Values estimated by a neural network (not first-principles results):

Calculations on Hg6BiPd2Au2 (space group C2/m) with ML-r2SCAN yield an electronic DOS at the Fermi energy of 0.324 per eV per atom.

Calculations on VMn3S6 (space group P6_3/mcm) with ML-r2SCAN yield an electronic DOS at the Fermi energy of 0.354 per eV per atom.

Calculations on Pt6Cu5P (space group C2/m) with ML-r2SCAN yield an electronic DOS at the Fermi energy of 0.360 per eV per atom.

With ML-r2SCAN, we obtain for Mg3IrIn3 (space group P6_3/mmc) an electronic DOS at the Fermi energy of 0.367 per eV per atom.

Calculations on Ta5Zn2Sn (space group I4/mcm) with ML-r2SCAN yield an electronic DOS at the Fermi energy of 0.548 per eV per atom.

With ML-r2SCAN, we obtain for Zr2V6PdRu9 (space group P321) an electronic DOS at the Fermi energy of 0.712 per eV per atom.

With ML-r2SCAN, we obtain for Ti4Hf2C3Ge3 (space group C2/c) an electronic DOS at the Fermi energy of 0.385 per eV per atom.

With ML-r2SCAN, we obtain for ordered AuSb0.5As0.5 (space group Amm2) an electronic DOS at the Fermi energy of 0.349 per eV per atom.

With ML-r2SCAN, we obtain for Zr3Ti8Al6 (space group Fm-3m) an electronic DOS at the Fermi energy of 0.78 per eV per atom.

Calculations on HfNi5As (space group P4/mmm) with ML-r2SCAN yield an electronic DOS at the Fermi energy of 0.512 per eV per atom.

With ML-r2SCAN, we obtain for RuV3Ga2N2 (space group P3m1) an electronic DOS at the Fermi energy of 0.568 per eV per atom.

Calculations on OPt (space group Cmcm) with ML-r2SCAN yield an electronic DOS at the Fermi energy of 0.234 per eV per atom.

Calculations on Mn5Mo6Cr (space group Immm) with ML-r2SCAN yield an electronic DOS at the Fermi energy of 0.697 per eV per atom.

With ML-r2SCAN, we obtain for YHo3Pt4 (space group Cmc2_1) an electronic DOS at the Fermi energy of 0.536 per eV per atom.

Calculations on Ru2Ag2Ir5 (space group C2/m) with ML-r2SCAN yield an electronic DOS at the Fermi energy of 0.81 per eV per atom.

Calculations on Ba3Ge2Au4In2 (space group P-3m1) with ML-r2SCAN yield an electronic DOS at the Fermi energy of 0.535 per eV per atom.

With ML-r2SCAN, we obtain for Ir2RhSn (space group P4/mmm) an electronic DOS at the Fermi energy of 0.603 per eV per atom.

Calculations on NiRh9Sc2 (space group P4/mmm) with ML-r2SCAN yield an electronic DOS at the Fermi energy of 0.93 per eV per atom.

Calculations on SrCu7Zn5 (space group Imm2) with ML-r2SCAN yield an electronic DOS at the Fermi energy of 0.340 per eV per atom.

With ML-r2SCAN, we obtain for Sr14In5Sn3N18O10 (space group R-3m) an electronic DOS at the Fermi energy of 0.140 per eV per atom.

Calculations on Rh2AlSn (space group I4/mmm) with ML-r2SCAN yield an electronic DOS at the Fermi energy of 0.304 per eV per atom.

Calculations on Sc3MgRh8 (space group R3m) with ML-r2SCAN yield an electronic DOS at the Fermi energy of 0.616 per eV per atom.

With ML-r2SCAN, we obtain for Sc3HfZr4N8 (space group P6_3/mmc) an electronic DOS at the Fermi energy of 0.221 per eV per atom.

With ML-r²SCAN+rVV10, we obtain for Pa6MnTe2 (space group P-62m) an electronic DOS at the Fermi energy of 1.12 per eV per atom.